Learned estimates of DFT results for known or invented materials (not simulated directly).

We ran ML-r2SCAN on the (01-15) surface of PtSnCo (R-3m) and found that its surface energy is 1.01 J/m2. When TiUK₂O₆ (Fm3̄m, No. 225) (T/K = 300) is calculated with ML-r2SCAN, the isotopically pure lattice thermal conductivity is 5.6 W/(m K).